Machine-learning estimates, not calculations

When I4/mmm Pt2Si(101) on R-3m RbSmO2(10-14) is calculated with surrogate r2SCAN+rVV10 (remark: this method failed a lab check: work of separation), the work of separation is 1.13 J/m². We ran surrogate r2SCAN+rVV10 on a P42/mnm CrO2(101)/Pnnm FeAs2(010) stack (remark: this method failed a lab check: work of separation) and found that its work of separation is 1.27 J/m². When an Ibam Ba2ZnAs2(010)/P4/nmm BaZrN2(001) stack is calculated with surrogate r2SCAN+rVV10, the work of separation is 0.51 J/m². We ran surrogate r2SCAN+rVV10 on a F-43m Li2AgSb(110)/Fm-3m ScN(100) stack and found that its work of separation is 0.72 J/m². We ran surrogate r2SCAN+rVV10 on R-3c LaCuO3(10-14) on Pm-3m Ba3SnO(110) and found that its work of separation is 1.82 J/m². When Pm-3m FeNi3(111) on P-4m2 InGaSb2(100) [zincblende (110)] is calculated with surrogate r2SCAN+rVV10 (remark: this method failed a lab check: work of separation), the work of separation is 2.22 J/m². When Pm-3m ScPd3(111) on P63/mmc Ta3AlC2(0001) is calculated with surrogate r2SCAN+rVV10, the work of separation is 4.37 J/m². We ran surrogate r2SCAN+rVV10 on a Pnma Ir2Si(010)/P-62m TaN(10-11) stack and found that its work of separation is 3.8 J/m². When a P63/mcm Zr5Si3(10-10)/Fd-3m ZnAl2O4(110) stack is calculated with surrogate r2SCAN+rVV10 (remark: this method failed a lab check: work of separation), the work of separation is 2.54 J/m². When a R-3m CuInO2(01-12)/Pmc21 AlGaN2(010) [wurtzite (10-10)] stack is calculated with surrogate r2SCAN+rVV10, the work of separation is 1.44 J/m². We ran surrogate r2SCAN+rVV10 on a Pm-3m SmRh(100)/I4/mmm Sr2ZnN2(001) stack (remark: this method failed a lab check: work of separation) and found that its work of separation is 1.79 J/m². When Ru(0001) on MoSi-ended Mo3Si(001) (A15 structure) is calculated with surrogate r2SCAN+rVV10 (remark: this method has passed no lab check, and failed one on pairs that react), the work of separation is 4.91 J/m². When an I4/mcm CuAl2(211)/P-3m1 Rb2PtC2(10-10) stack is calculated with surrogate r2SCAN+rVV10 (remark: this method failed a lab check: work of separation), the work of separation is 0.42 J/m². We ran surrogate r2SCAN+rVV10 on a film of Rh(111) on Mo2N(001) (remark: this method has passed no lab check, and failed one on pairs that react) and found that its work of separation is 4.15 J/m². When a Fm-3m Ni(111)/P63/mmc AgAlO2(11-20) stack is calculated with surrogate r2SCAN+rVV10 (remark: this method failed a lab check: work of separation), the work of separation is 1.74 J/m². We ran surrogate r2SCAN+rVV10 on a P-3m1 Ti2O(01-11)/P-3m1 MgBe2N2(10-11) stack (remark: this method failed a lab check: work of separation) and found that its work of separation is 2.63 J/m². We ran surrogate r2SCAN+rVV10 on Cmcm ZrGe2(010) on Cm AlGa3N4(010) [wurtzite (11-20)] (remark: this method failed a lab check: work of separation) and found that its work of separation is 2.77 J/m². When Fd-3m TiW(111) [bcc (111)] on I41md TaAs(101) is calculated with surrogate r2SCAN+rVV10, the work of separation is 3.76 J/m². When a Fm-3m TiN(100)/Fm-3m SrSe(100) stack is calculated with surrogate r2SCAN+rVV10 (remark: this method failed a lab check: work of separation), the work of separation is 0.54 J/m². We ran surrogate r2SCAN+rVV10 on a Pm-3m HoHg(100)/I4/mcm BaTe2(100) stack (remark: this method failed a lab check: work of separation) and found that its work of separation is 2.2 J/m². When a Fm-3m Co(100)/Cmcm DyCl3(010) stack is calculated with surrogate r2SCAN+rVV10 (remark: this method failed a lab check: work of separation), the work of separation is 0.73 J/m². We ran surrogate r2SCAN+rVV10 on a R-3m CaCN2(01-12)/C2/m SrBi2O4(100) stack and found that its work of separation is 0.37 J/m². We ran surrogate r2SCAN+rVV10 on a Pnma Sr3SiO(010)/I4/mmm CaO2(001) stack and found that its work of separation is 1.28 J/m². When Ag(001) on Ta-ended TaB2(0001) (aluminium diboride structure) is calculated with surrogate r2SCAN+rVV10 (remark: this method has passed no lab check, and failed one on pairs that react), the work of separation is 3.21 J/m².